Crystal  Symmetry  Theory  Density of states at the Fermi energy [per eV per atom]
orthorhombic Ga8Ni2Rh14Sb7Si  Pmn21, #31  ML-DFT (r2SCAN)  0.281
orthorhombic Li2Ni3Y  Cmmm, #65  ML-DFT (r2SCAN)  0.409
Ag2ZrF7  P21/c  ML-r²SCAN+rVV10  0.236
Zr2Au2P3  C2/m  ML-DFT (r2SCAN)  0.249
monoclinic CaIr38La10P24Zn  P21, #4  ML-DFT (r2SCAN)  0.348
CaNb2GaRh  R3m  ML-DFT (r2SCAN)  0.476
rhombohedral Ir4MgSe2Y  R-3m, #166  ML-DFT (r2SCAN)  0.479
MoCrCSb  P-6m2  ML-DFT (r2SCAN)  0.456
monoclinic Au2Sb5Sr3V  C2/m, #12  ML-r²SCAN+rVV10  0.302
hexagonal B3Ho5  P63/mcm, #193  ML-r²SCAN+rVV10  0.77
V2Pd8Ag  C2/m  ML-DFT (r2SCAN)  0.74
orthorhombic Ge5La5Nb6Si2  Fmmm, #69  ML-DFT (r2SCAN)  0.551